Neural-network predictions for real and hypothetical materials (not first-principles results)

Sc3Co5B2 in P4/mbm by ML-DFT (r2SCAN) -> stiffness coefficient c12 90 GPa